# Surrogate-model predictions for possibly hypothetical materials

formula	functional	remark	n-SBH [eV]
tetragonal VNi₃(112)/orthorhombic Sr₃Sn₂O₇(100) Schottky contact	ML-r²SCAN+rVV10 with HSE06 band edges	this method failed a lab check	0.06
hexagonal NbN(101̄0)/trigonal MgI₂(0001) Schottky contact, lattice match 2	ML-r²SCAN+rVV10 with HSE06 band edges	this method failed a lab check	2.98
Pbam Ru5Si3(110) on Fm-3m PbS(111)	ML-r²SCAN+rVV10 with HSE06 band edges	this method failed a lab check	-0.10
P6/mmm BaAg5(0001) on Imma MgB7(010)	ML-r²SCAN+rVV10 with HSE06 band edges	this method failed a lab check	1.16
cubic TiN(100)/monoclinic ZrO₂(111) Schottky contact	ML-r²SCAN+rVV10 with HSE06 band edges	this method failed a lab check	0.73
R-3m Y2C(0001) on R-3m RbLuSe2(10-14)	ML-r²SCAN+rVV10 with HSE06 band edges	this method failed a lab check	0.21
Pnma TiB(101) on Fm-3m ScN(100)	ML-r²SCAN+rVV10 with HSE06 band edges	this method failed a lab check	-0.08
monoclinic TaSb₂(201̄)/tetragonal Ba₃SiO₅(001) Schottky contact	ML-r²SCAN+rVV10 with HSE06 band edges	this method failed a lab check	3.13
trigonal NiTe₂(0001)/hexagonal WSe₂(0001) Schottky contact	ML-r²SCAN+rVV10 with HSE06 band edges	this method failed a lab check	0.85
I4/mmm In(110) on P-1 HfZrO4(101) [baddeleyite (-101)]	ML-r²SCAN+rVV10 with HSE06 band edges	this method failed a lab check	1.45
hexagonal Ni₃N(0001)/tetragonal InGaP₂(100) [zincblende (110)] Schottky contact	ML-r²SCAN+rVV10 with HSE06 band edges	this method failed a lab check	0.69
hexagonal MoN(112̄0)/rhombohedral Al₄C₃(0001) Schottky contact	ML-r²SCAN+rVV10 with HSE06 band edges	this method failed a lab check	0.64
orthorhombic MoP₂(010)/tetragonal Cu₂ZnSiTe₄(001) Schottky contact	ML-r²SCAN+rVV10 with HSE06 band edges	this method failed a lab check	0.51
I4/mcm CuAl2(110) on I4/mmm Sr2TiO4(110)	ML-r²SCAN+rVV10 with HSE06 band edges	this method failed a lab check	0.01
tetragonal TiAl(110)/cubic HfO₂(110) Schottky contact	ML-r²SCAN+rVV10 with HSE06 band edges	this method failed a lab check	1.19
cubic LuS(100)/rhombohedral RhF₃(101̄4) Schottky contact	ML-r²SCAN+rVV10 with HSE06 band edges	this method failed a lab check	1.34